Estimated by a model fitted to DFT

1. cubic ThN (100) on cubic ScPt3 (100): estimated r2SCAN+rVV10 separation work 3.8 J/m2
2. monoclinic CuAl (001) on CsCl-type VTc (111): estimated r2SCAN+rVV10 separation work 4.5 J/m2
3. P63/mmc Ti3AlC2(0001) on Im-3m Li(111): estimated r2SCAN+rVV10 separation work 1.8 J/m2
4. face-centered cubic Au (110) on orthorhombic SrZnO2 (001): estimated r2SCAN+rVV10 (remark: this method failed a lab check: work of separation) separation work 1.2 J/m2
5. cubic MgAu (110) on tetragonal Ta2B (101): estimated r2SCAN+rVV10 separation work 2.9 J/m2
6. P21/c Co2Al9(101) on P63/mmc Zr(10-11): estimated r2SCAN+rVV10 separation work 3.6 J/m2
7. hexagonal PtSb (10-10) on hexagonal Zn (0001): estimated r2SCAN+rVV10 separation work 1.2 J/m2
8. cubic Pd13Te3 (111) on hexagonal BN (0001): estimated r2SCAN+rVV10 (remark: this method failed a lab check: work of separation) separation work 0.7 J/m2
9. cubic MgPd (100) on rutile-type RuO2 (101): estimated r2SCAN+rVV10 separation work 2.8 J/m2
10. hexagonal TaSi2 (0001) on anti-ThCr2Si2-type La2BiO2 (101): estimated r2SCAN+rVV10 separation work 1.7 J/m2
11. MgCu2-type NdPt2 (110) on tetragonal Mo5Si3 (110): estimated r2SCAN+rVV10 separation work 3.7 J/m2
12. cubic ZnTe (110) on cubic pyrochlore Ca2Ta2O7 (110): estimated r2SCAN+rVV10 separation work 0.4 J/m2
13. orthorhombic LaRh (001) on cubic CuI (100): estimated r2SCAN+rVV10 (remark: this method failed a lab check: work of separation) separation work 1.3 J/m2
14. body-centered cubic Nb (111) on trigonal HfS2 (0001): estimated r2SCAN+rVV10 (remark: this method failed a lab check: work of separation) separation work 2 J/m2
15. hexagonal YSi2 (10-10) on rhombohedral Pd20Te7 (01-12): estimated r2SCAN+rVV10 separation work 2.9 J/m2
16. fluorite-type ThO2 (110)/Re (0001) interface: estimated r2SCAN+rVV10 (remark: this method failed a lab check: a work of adhesion's change between two substrates) ideal work of separation (W_sep) 1.3 J/m2